Machine-learning estimates, not calculations

compound; functional; remark; work of separation [J m-2]
film of tetragonal Nb3B2(100) on cubic SrMg(110); ML-predicted r2SCAN+rVV10; -; 2.04
film of hexagonal NiAs(10-11) on tetragonal Nb4N5(100); ML-predicted r2SCAN+rVV10; -; 2.12
film of cubic Sc3InN(110) on C15 MgCu2(100); ML-predicted r2SCAN+rVV10; -; 2.48
film of tetragonal TiAlN2(110) [rock salt (100)] on cubic Si(110); ML-predicted r2SCAN+rVV10; this method failed a lab check: work of separation; 1.46
film of cubic Fe(110) on cubic ZrC(100); ML-predicted r2SCAN+rVV10; -; 3.07
Fm-3m Yb(111) on I4/mmm MoSi2(001); ML-predicted r2SCAN+rVV10; -; 2.88
film of L10 NbIr(101) on cubic RbBr(100); ML-predicted r2SCAN+rVV10; this method failed a lab check: work of separation; 0.75
Pmn21 Ag3PS4(100) on F-43m InSb(110); ML-predicted r2SCAN+rVV10; -; 0.65
film of cubic CdTe(100) on trigonal MgBr2(0001); ML-predicted r2SCAN+rVV10; -; 0.18
film of tetragonal HfSiS(001) on tetragonal TaMoN(001); ML-predicted r2SCAN+rVV10; -; 0.95
film of orthorhombic Pd3S(111) on α2-Ti3Al(10-10); ML-predicted r2SCAN+rVV10; -; 4.15
Fm-3m ZrN(100) on Pm-3m ScPd3(100); ML-predicted r2SCAN+rVV10; -; 2.87
film of tetragonal Zr3GeO8(001) on scheelite-type CaZnF4(001); ML-predicted r2SCAN+rVV10; -; 2.31
film of cubic KTaO3(110) on tetragonal PbClF(001); ML-predicted r2SCAN+rVV10; -; 0.69
film of NaCl-type ThGe(100) on orthorhombic ZrGe2(010); ML-predicted r2SCAN+rVV10; -; 2.23
film of rhombohedral Sb(0001) on trigonal CaMg2As2(0001); ML-predicted r2SCAN+rVV10; this method failed a lab check: work of separation; 0.61
film of cubic TiPtGe(110) on cubic CsPbF3(110); ML-predicted r2SCAN+rVV10; -; 1.34
film of L12 NbIr3(100) on orthorhombic SrNbO3(100); ML-predicted r2SCAN+rVV10; -; 3.38
film of cubic Ca(110) on tetragonal FeNi(001); ML-predicted r2SCAN+rVV10; -; 2.23
film of Td-WTe2(001) on cubic InAs(110); ML-predicted r2SCAN+rVV10; this method failed a lab check: work of separation; 0.24
film of monoclinic Pt3Si(10-1) on ZrSi2-type HfGe2(010); ML-predicted r2SCAN+rVV10; -; 3.4
film of cubic Nb3Sn(111) on C15 MgCu2(111); ML-predicted r2SCAN+rVV10; -; 3.08
film of rhombohedral RbDyO2(0001) on tetragonal GeO2(100); ML-predicted r2SCAN+rVV10; -; 0.5
film of fcc Pd(111) on cubic Xe(100); ML-predicted r2SCAN+rVV10; this method failed a lab check: work of separation; 0.29
film of hexagonal YB2(10-10) on tetragonal InGaSb2(100) [zincblende (110)]; ML-predicted r2SCAN+rVV10; this method failed a lab check: work of separation; 2.04
film of rock-salt ThSe(100) on hexagonal BN(0001); ML-predicted r2SCAN+rVV10; this method failed a lab check: work of separation; 0.34
film of tetragonal Ta2Ni(211) on tetragonal InGaAs2(112) [zincblende (110)]; ML-predicted r2SCAN+rVV10; this method failed a lab check: work of separation; 2.71
film of CsCl-type NdCd(110) on monoclinic MoO2(10-1); ML-predicted r2SCAN+rVV10; -; 2.53
I4/mcm TiSb2(112) on Pm-3m SrHg(100); ML-predicted r2SCAN+rVV10; -; 1.8
film of bcc K(110) on hexagonal BaAg5(0001); ML-predicted r2SCAN+rVV10; -; 0.94
film of orthorhombic CoB(001) on cubic HfB12(111); ML-predicted r2SCAN+rVV10; -; 5.43
I4/mmm WSi2(001) on Cmcm Pd3S(111); ML-predicted r2SCAN+rVV10; -; 3.99